Predictions of a model fitted to DFT for known or invented materials

- BaYMg2Si7 (P21/m): ML-DFT-r2SCAN electrical resistivity at 300 K 47 micro-ohm cm
- In0.5Al0.125Ga0.375P/AlP0.6875As0.3125 heterojunction, pseudomorphic on GaAs(001): ML-HSE06+SOC (remark: this method failed a lab check) valence band offset ΔEv (positive if lower in AlAs0.3125P0.6875) 0.22 eV
- SrYbPuO6 (P1): ML-DFT-r2SCAN estimated electronic band gap 0.66 eV
- Fe0.48B0.31Ti0.13W0.08 glass: ML-DFT-r2SCAN (remark: a learned potential made the glass; the modulus is about 15% above a fully relaxed glass's) Young's modulus 199 GPa